# Surrogate-model predictions for known or invented materials (not first-principles results)

At the ML-HSE06 level, the (100) surface of Sr2ScO3Cl (P4/nmm) (from the bulk band edges) shows an E_vac − E_VBM of 5.3 eV.